These calculated values have been blurred a little, so none is exact

Y3Al5O12 in Ia-3d, Li_int^+1, garnet / approximate HSE06 / energy barrier for diffusion (excluding formation) (in all three dimensions) 0.33 eV
SiC in F-43m, Se_Si–V_Si pair [+1], 3C, unpaired electrons: 1 / approximate HSE06 / kinetic barrier to long-range diffusion (in all three dimensions) 6.68 eV
GaN in P63mc, interstitial Ta diffusion, wurtzite, charge +2, unpaired electrons: 1 / approximate r2SCAN / energy barrier for diffusion (excluding formation) (within the (0 0 1) plane) 1.44 eV
bixbyite Y2O3, Ga interstitial carrying total charge +1 / approximate r2SCAN / migration barrier (in all three dimensions) 1.25 eV
zircon, ZrSiO4, diffusing Ge interstitials carrying total charge 0 / approximate HSE06 / migration barrier (along [0 0 1]) 0.39 eV
BeO in P63mc, Ru migration by the interstitial mechanism, wurtzite, charge +2 / approximate r2SCAN / kinetic barrier to long-range diffusion (in all three dimensions) 3.45 eV
zinc-blende boron arsenide in F-43m, migration of the vanadium interstitial, +1 charge state, unpaired electrons: 2 / approximate r²SCAN / migration barrier (in all three dimensions) 2.66 eV
HfO2 in Pca21, interstitial Au atoms with charge -1, polar orthorhombic / approximate r2SCAN (remark: In r2SCAN a form with the displaced host atom further from the guest, or the host further rearranged, lies up to 0.1 eV below the lowest compact form) / migration enthalpy (along [0 0 1]) 1.08 eV
Ga2O3 in C2/m, migration of interstitial Zr, β-phase, charge +4 / approximate HSE06 (remark: In r2SCAN a form with the displaced host atom further from the guest, or the host further rearranged, lies up to 0.2 eV below the lowest compact form) / hopping barrier for long-range diffusion (along [0 1 0]) 1.39 eV
LaAlO3 in R-3c, tantalum migration by the interstitial mechanism, rhombohedral, charge +2, unpaired electrons: 1 / approximate HSE06 / activation energy for migration (in all three dimensions) 1.17 eV
anatase TiO2, C in interstitial configuration with charge +4 / approximate r2SCAN / migration barrier (in all three dimensions) 1.01 eV
monoclinic ZrO2, +4 state of interstitial C atoms / approximate HSE06 / migration barrier (along [0 0 1]) 0.8 eV